At the ML-HSE06 + SOC level, Al0.125Ga0.875As/Al0.25In0.75P on Ge(110) (remark: this method failed a lab check) shows a conduction band offset of Al₀.₂₅In₀.₇₅P with respect to Al₀.₁₂₅Ga₀.₈₇₅As of 0.06 eV. At the ML-HSE06 + SOC level, the GaAsP (68.75% P)/AlAsSb (25% Sb) heterojunction on a (001) GaAs substrate (remark: this method failed a lab check) shows a conduction band offset of AlAs₀.₇₅Sb₀.₂₅ with respect to GaAs₀.₃₁₂₅P₀.₆₈₇₅ of -0.16 eV.